Output of a DFT surrogate (not first-principles results).

At the ML-DFT (r2SCAN) level, BiScTe3 (No. 161) shows a highest longitudinal piezoelectric coefficient g of 77 mV m/N.
According to ML-r2SCAN and HSE06, Y3PdGaS7 (No. 173) has a highest longitudinal piezoelectric coefficient g of 78 mV m/N.